All results below come from a machine-learned surrogate that estimates what the named method would give; none is a calculation or measurement. Some random noise has been added.

For reference, the ML-estimated HSE06 association energy (energy released on pairing, with all species neutral) for one Na atom in place of a host In atom paired with the V_Ga defect at nearest-neighbour distance in In0.5Ga0.5As, with In and Ga in alternate (001) planes (the real alloy is mostly random) is 1.07 eV.
The ML-estimated HSE06 defect binding energy (pair and separate parts all uncharged, positive means bound) for the 1NN complex of Sb substituting for La with a single S atom replacing O in LaAlO3 (R-3c) is about 0.1 eV.
This section concerns a pair of adjacent defects in GeO2 (P42/mnm) comprising the C_O substitutional defect and interstitial Mo, whose binding energy (separated minus paired, all defects neutral) in ML-estimated HSE06 is about 4.9 eV.
ML-estimated HSE06 binding energy (separated minus paired, all defects neutral) for the 1NN complex of Bi substituting for N with the Nb interstitial in β-Si3N4: -0.2 eV.
For reference, the ML-estimated HSE06 neutral-pair binding energy for the Zn_i defect and an interstitial Zr atom on neighbouring sites in 3C-SiC is 1.62 eV.
For interstitial Pt in the first coordination shell of the Sb-on-Al substitution in wurtzite AlN, the binding energy (cost of moving the two defects far apart, all species neutral) expected from ML-estimated HSE06 is about 1.7 eV.
